Estimated by a model fitted to DFT

crystalline InGaZnO4, with Ga and Zn ordered in rows, complex of silicon replacing a gallium atom and strontium on the indium site by ML-estimated HSE06 → binding energy (positive if they attract) (Si_Ga(+1) + Sr_In(-1) → Si_Ga–Sr_In(0)) 0.45 eV
bulk 2H-WS2, complex of aluminum at a tungsten site and indium at a tungsten site by ML-HSE06 → reaction energy gain for Al_W(-2) + In_W(-2) → Al_W–In_W(-4) -1.52 eV
alpha-quartz SiO2 (space group P3221), Re at a Si site paired with a K interstitial by ML-predicted HSE06 → binding energy (positive if they attract) (Re_Si(0) + K_i(-1) → Re_Si–K_i(-1)) 1.68 eV
β-Si3N4, interstitial C next to interstitial O by ML-predicted HSE06 → defect-pair binding energy for C_i(+1) + O_i(0) → C_i–O_i(+1) 2.21 eV
theta-Al2O3, V_Al defect with the Ge_Al substitutional defect as its nearest neighbour by surrogate HSE06 → stabilization energy of the pair in Ge_Al(-1) + v_Al(-3) → Ge_Al–v_Al(-4) -0.8 eV
fluorite CeO2, interstitial Mn beside Sn at a Ce site by estimated HSE06 → complex binding energy for total charge +5 0.85 eV
HfZrO4 (space group Pc), complex of the C_O substitutional defect and one Fe atom in place of a host Zr atom at nearest-neighbour separation, an ordered alloy by estimated HSE06 → binding energy (positive if they attract) (C_O(0) + Fe_Zr(-1) → C_O–Fe_Zr(-1)) 1.53 eV
silicon, interstitial nitrogen beside an iron atom at an interstitial site by ML-estimated HSE06 → binding energy (positive if they attract) (between neutral defects) 1.46 eV
monoclinic HfO2, Si_Hf substitutional defect immediately neighbouring a single C interstitial by surrogate HSE06 → binding energy of the complex formed via Si_Hf(0) + C_i(+4) → Si_Hf–C_i(+4) 2.3 eV
orthorhombic Si2N2O, Ge in place of one Si atom paired with a N vacancy by ML-predicted HSE06 → Fermi-level-dependent binding energy at mid-gap 1.33 eV
3C-SiC, O on C's site next to interstitial Li by ML-estimated HSE06 → energy released by the reaction O_C(+1) + Li_i(+1) → O_C–Li_i(+2) -0.16 eV
wurtzite BeO, single Li atom replacing Be directly beside S occupying one O site by ML-HSE06 → binding energy (positive if they attract) (Li_Be(-1) + S_O(+1) → Li_Be–S_O(0)) 1.34 eV
monoclinic ZrO2, P-on-O substitution as a nearest neighbour of one Lu atom in place of a host Zr atom by ML-estimated HSE06 → energy released by the reaction Lu_Zr(-1) + P_O(+2) → Lu_Zr–P_O(+1) 0.67 eV
wurtzite AlN (space group P63mc), nearest-neighbor pair of interstitial Li and Si on the Al site by surrogate HSE06 → reaction energy gain for Si_Al(+1) + Li_i(+1) → Si_Al–Li_i(+2) -0.57 eV
wurtzite GaN, Te replacing a N atom beside a Be atom occupying a Ga site by ML-HSE06 → fixed-charge binding energy for Be_Ga(0) + Te_N(+2) + h⁺ → Be_Ga–Te_N(+3) 2.19 eV
zinc-blende GaAs (space group F-43m), Ag on Ga's site next to Sn on Ga's site by ML-predicted HSE06 → binding energy (positive if they attract) (between neutral defects) 1.45 eV